Machine-learning estimates, not calculations

Compound; Symmetry; Case; Theory; Result
InP; F-43m; Mo migration by the interstitial mechanism, zinc-blende, charge +2; surrogate HSE06; kinetic barrier to long-range diffusion 1.26 eV
Ge; Fd-3m; K substituting Ge and migrating via a Ge vacancy with charge -2, diamond-cubic; ML-r2SCAN; migration enthalpy 2.07 eV
anatase TiO2; -; Fe_i in charge state +2; ML-r2SCAN; migration enthalpy 0.8 eV
ZnSe; -; -2 state of mobile interstitial Si, zinc-blende; ML-r2SCAN; migration barrier 0.95 eV
GaN; P63mc; Ru atom at an interstitial site in the +3 charge state, wurtzite; ML-r2SCAN; migration barrier 2.16 eV
zinc-blende GaSb; -; Ta_Ga bound to a nearest-neighbour Ga vacancy with charge -1; ML-estimated r2SCAN; energy barrier for diffusion (excluding formation) 1.83 eV
ZnTe; -; H(i) in the -1 charge state, zinc-blende; ML-predicted r2SCAN; hopping barrier for long-range diffusion 0.84 eV
BeO; P63mc; Se_O bound to a nearest-neighbour O vacancy, q = 0, wurtzite; surrogate r2SCAN; diffusion barrier 5.06 eV
Si2N2O; -; Nb interstitial with charge +1, orthorhombic; ML-estimated r2SCAN; long-range migration barrier 0.66 eV
Y2O3; Ia-3; substitutional S on the O sublattice diffusing with a O vacancy with charge 0, bixbyite; ML-estimated r2SCAN; migration energy 2.9 eV
monoclinic ZrO2; -; diffusing Bi interstitials in charge state +3; surrogate r2SCAN; migration barrier 2.25 eV
CdTe; F-43m; Sr migration by the vacancy mechanism, zinc-blende, on Cd's site, paired with a vacancy of Cd, charge -2; ML-estimated r2SCAN; hopping barrier for long-range diffusion 1.45 eV
diamond; -; interstitially diffusing Cr with charge +3; ML-HSE06; rate-limiting migration barrier 2 eV
CaF2; Fm-3m; Y hopping via vacancies, fluorite-type, on Ca's site, paired with a vacancy of Ca, charge -1; ML-predicted HSE06; migration barrier 2.68 eV
Si; Fd-3m; Fe atom at an interstitial site carrying total charge +2, diamond-cubic; estimated HSE06; migration enthalpy 0.79 eV
fcc Cu; -; Lu_Cu–V_Cu complex; ML-predicted r2SCAN; migration barrier 1.01 eV
In2O3; -; As interstitial carrying total charge -1, bixbyite; ML-predicted r2SCAN; kinetic barrier to long-range diffusion 1.38 eV
Al2O3; C2/m; mobile interstitial Sb in charge state 0, θ-phase; estimated r2SCAN; long-range migration barrier 0.27 eV
Ir; Fm-3m; interstitial boron diffusion, fcc; ML-r2SCAN; kinetic barrier to long-range diffusion 1.44 eV
SnO; P4/nmm; interstitially diffusing Sb, q = +5, tetragonal; ML-estimated r2SCAN; activation energy for migration 1.61 eV
AlN; P63mc; Re migration by the vacancy mechanism, wurtzite, on Al's site, paired with a vacancy of Al, charge -4; ML-predicted r2SCAN; rate-limiting migration barrier 2.7 eV
MgO; Fm-3m; P migration by the vacancy mechanism, rock-salt, on O's site, paired with a vacancy of O, charge -1; ML-predicted r2SCAN; diffusion barrier 4.78 eV
SiC; P63mc; Y migration by the interstitial mechanism, 4H, charge +1; surrogate r2SCAN; energy barrier for diffusion (excluding formation) 2.38 eV
quartz-type GeO2; -; diffusing C interstitials in the +4 charge state; estimated r2SCAN; activation energy for migration 1.38 eV
GaAs; F-43m; Pd migration by the interstitial mechanism, zinc-blende, charge +1; surrogate r2SCAN; migration enthalpy 0.25 eV
HfZrO4; Pc; interstitial Cu diffusion, ordered ferroelectric, charge +1; surrogate HSE06; diffusion barrier 1.29 eV
HfSiO4; I41/amd; interstitial P diffusion, zircon-type, charge +3; ML-estimated r2SCAN; diffusion barrier 1.83 eV
YF3; Pnma; chromium migration by the interstitial mechanism, orthorhombic, charge +1; ML-predicted r2SCAN; rate-limiting migration barrier 1.29 eV
LiTaO3; -; Mn_i with charge +2, rhombohedral; surrogate r2SCAN; diffusion barrier 1.97 eV
HfO2; -; N on the O site paired with a O vacancy with charge +1, monoclinic; surrogate r2SCAN; migration barrier 2.27 eV
zinc-blende ZnS; -; vacancy-mediated Te_S (V_S partner) with charge +1; surrogate HSE06; migration barrier 2.46 eV
ZnO; P63mc; +1 state of Cr_int, wurtzite; estimated HSE06; migration barrier 0.65 eV